Calculated results with some random noise added

- monoclinic HfO2, La replacing Hf complexed with N replacing O: approximate HSE06 (remark: La_Hf–N_O(0) has rearranged away from the named sites; the host may rearrange around La_Hf–N_O(0)) binding energy (positive if they attract) (between neutral defects) 1.8 eV